## monoclinic TiZnY$_2$O$_6$ [#14], neutral missing zinc atom (v$_{\mathrm{Zn}}$), Zn-rich growth conditions
ML-r2SCAN results
E$_{form}$: 5.66 eV

## orthorhombic C$_2$H$_{14}$N$_6$O$_6$P$_2$Zn [#43], neutral missing zinc atom (v$_{\mathrm{Zn}}$), Zn-rich growth conditions
ML-r2SCAN+rVV10 results
E$_{form}$: 5.71 eV

## orthorhombic AuRhLaSi [#63], neutral missing silicon atom (v$_{\mathrm{Si}}$), Si-rich growth conditions
ML-r2SCAN results
E$_{form}$: 2.57 eV

## orthorhombic CoBaN [#62], neutral missing nitrogen atom (v$_{\mathrm{N}}$), N-rich growth conditions
ML-r2SCAN results
E$_{form}$: 3.03 eV

## NiPt6Si2 [C2/m], neutral Ni vacancy, Ni-rich
ML-r2SCAN results
E$_{form}$: 0.75 eV

## orthorhombic Hf$_6$CaN$_4$ [#63], neutral missing nitrogen atom (v$_{\mathrm{N}}$), N-rich growth conditions
ML-r2SCAN results
E$_{form}$: 3.84 eV

## Cd7HgTe8 [F-43m], neutral Cd vacancy, Cd-rich
ML-r2SCAN+rVV10 results
E$_{form}$: 2.52 eV

## tetragonal Th$_4$CN$_3$ [#139], neutral missing nitrogen atom (v$_{\mathrm{N}}$), N-rich growth conditions
ML-r2SCAN results
E$_{form}$: 4.08 eV

## tetragonal Mg$_5$Pb$_5$Ag$_8$Na$_2$S$_{20}$ [#82], neutral missing silver atom (v$_{\mathrm{Ag}}$), Ag-rich growth conditions
ML-r2SCAN+rVV10 results
E$_{form}$: 1.13 eV

## rhombohedral MnGeAlSe [#160], neutral missing selenium atom (v$_{\mathrm{Se}}$), Se-rich growth conditions
ML-r2SCAN results
E$_{form}$: 3.60 eV

## cubic GaVMn$_2$ [#225], neutral missing manganese atom (Va$_{\mathrm{Mn}}$), Mn-rich growth conditions
ML-r2SCAN results
E$_{form}$: 1.48 eV

## orthorhombic Ga$_4$Ca$_3$La [#25], neutral missing calcium atom (v$_{\mathrm{Ca}}$), Ca-rich growth conditions
ML-r2SCAN results
E$_{form}$: 2.24 eV